Q: What does ML-HSE06 give for Cs₃Ba₂UTe₆ (space group C2/m)?
A: The estimated minimum direct band gap is 1.5 eV.

Q: What does ML-r2SCAN give for PaGeO₄Cl (space group C2/m)?
A: The bandgap (r2SCAN, SOC not included) is 2.9 eV.

Q: What does ML-r2SCAN give for Sm₇Mg₃Ga₇Sb₁₄N₂ (space group Pna2₁)?
A: The optical birefringence is 0.21.

Task: estimate the ML-r2SCAN result for V₂Ir₂Pd (space group P4/mbm).
Answer: elastic modulus c66 107 GPa

Task: estimate the ML-r2SCAN result for Mn₃Ir₂In₃ (space group P6̄2m).
Answer: reflectance at a wavelength of 633 nm 57 %

Q: What does ML-r²SCAN shifted to the HSE06 gap give for Ba2YCu2BiO7 (space group P6322)?
A: The optical absorption coefficient for vertical transitions at a wavelength of 589 nm is 0 per μm.

Task: estimate the ML-r2SCAN result for Tl₂Hf(IO₃)₆ (space group R3̄).
Answer: vibrational free energy F_vib at T = 298 K 14 meV per atom

Q: What does ML-r2SCAN give for CeMn(AcO3)2 (space group C2/c)?
A: The energy offset ΔE to the next same-spin valence band is 0.09 eV.

Q: What does ML-r²SCAN+U and HSE06 give for Ba₄SrCaFe₄Te₁₂ (space group I4/mmm)?
A: The ionic dielectric constant ε_ion is 10.

Q: What does ML-r²SCAN+rVV10 give for TlSn₂Se₃ (space group P3̄m1)?
A: The atomisation energy per atom is 3.4 eV/atom.

Q: What does ML-r2SCAN give for TaAl₆Cu₃Pt₃ (space group I4̄m2)?
A: The interband part of Im ε(ω) at a photon energy of 1.25 eV is 30.

Task: estimate the ML-r²SCAN+rVV10 result for NaGdPd3Br16 (space group Pccm).
Answer: Pugh's ductility index (B/G) 2.0